Estimates, from a fitted model

For each compound: ML-estimated fundamental gap [eV]; ML-estimated energy of formation [eV/atom]; ML-estimated static dielectric constant
Cs4GeSb0.1P3.9Se12: 2.0 -0.71 8.7
SrBi<sub>2</sub>Te<sub>5</sub>O<sub>14</sub>: 3.3 -1.4 21.6
AgInO1.23Se0.77: 1.1 -0.9 24.5
CsInS<sub>0.02</sub>Te<sub>1.98</sub>: 2.0 -0.8 8.9
HfS<sub>1.78</sub>Te<sub>0.22</sub>: 1.1 -1.7 27.2
Ag<sub>2</sub>TiSe<sub>3</sub>O<sub>12</sub>: 2.9 -1.1 14.5
Ba<sub>0.3</sub>Sr<sub>1.7</sub>FeO<sub>3</sub>Cl: 2.3 -2.7 14.4
SiHgS<sub>3</sub>: 2.6 -0.59 13.1
Cs<sub>0.8</sub>Rb<sub>0.2</sub>GaS<sub>2</sub>: 3.7 -1.3 8.1
Rb<sub>3</sub>Cs<sub>4</sub>Y<sub>7</sub>O<sub>14</sub>: 5.0 -3.0 14.6
Cu<sub>1.8</sub>Zn<sub>0.2</sub>O: 2.1 -0.65 7.8
Na<sub>4</sub>Mn(SiSe<sub>3</sub>)<sub>2</sub>: 2.4 -1.0 9.3
CrPd0.05C5.95O6 (Pnma): 3.4 -0.80 3.57
Cs1.95K0.05PtBr6: 1.8 -1.2 6.0
Ba<sub>2</sub>MnAg<sub>1.86</sub>Se<sub>2</sub>O<sub>1.9</sub>I<sub>0.1</sub>: 1.3 -1.7 18.9
Ba6BiSc3S12 (P21/c): 2.0 -2.1 21.3